{"formula": "amorphous As25Sb22Si36Se17", "xc": "ML-HSE06 hybrid DFT", "remark": "a learned potential made the glass", "predicted energy gap excluding band tails [eV]": 1.6}
{"formula": "amorphous As69Al22Ta5Sc4 oxynitride with 27% N", "xc": "ML-HSE06 hybrid DFT", "remark": "a learned potential made the glass", "predicted band gap including tail states [eV]": 3.5}
{"formula": "amorphous Ge12La8Te80", "xc": "ML-HSE06 hybrid DFT", "remark": "a learned potential made the glass", "predicted energy gap excluding band tails [eV]": 1.3}
{"formula": "melt-quenched amorphous 82SiO₂-18SrO (mol%)", "xc": "ML-HSE06 hybrid DFT", "remark": "a learned potential made the glass", "predicted band gap including tail states [eV]": 5.4}
{"formula": "amorphous Mg44Sr23Y22Si11 oxide", "xc": "ML-HSE06 hybrid DFT", "remark": "a learned potential made the glass", "predicted band gap including tail states [eV]": 4.7}
{"formula": "melt-quenched amorphous As₂₂Sb₁₀Te₅₀Se₁₈", "xc": "ML-HSE06 hybrid DFT", "remark": "a learned potential made the glass", "predicted energy gap excluding band tails [eV]": 1.4}
{"formula": "melt-quenched amorphous S₄₃Sb₁₉Se₃₈", "xc": "ML-r2SCAN+D3", "remark": "a learned potential made the glass", "predicted energy gap excluding band tails [eV]": 1.3}
{"formula": "melt-quenched amorphous Al₀.₅₆Si₀.₂₆Sc₀.₁₈O₁.₃₅₃N₀.₁₈₅", "xc": "ML-r2SCAN meta-GGA", "remark": "a learned potential made the glass", "predicted band gap including tail states [eV]": 3.6}
{"formula": "melt-quenched amorphous Ge₁₆Si₂₇Sb₁₄Se₃₂S₁₁", "xc": "ML-r2SCAN+D3", "remark": "a learned potential made the glass", "predicted energy gap excluding band tails [eV]": 1.5}
{"formula": "melt-quenched amorphous 64.9SiO₂-17.6Y₂O₃-17.6Sc₂O₃ (mol%)", "xc": "ML-HSE06 hybrid DFT", "remark": "a learned potential made the glass", "predicted band gap including tail states [eV]": 5.7}
{"formula": "melt-quenched amorphous As₄₁Si₁₄Se₃₅Te₁₀", "xc": "ML-r2SCAN+D3", "remark": "a learned potential made the glass", "predicted energy gap excluding band tails [eV]": 1.6}
{"formula": "amorphous As78Mg22 oxynitride with 9% N", "xc": "ML-r2SCAN meta-GGA", "remark": "a learned potential made the glass", "predicted band gap including tail states [eV]": 2.9}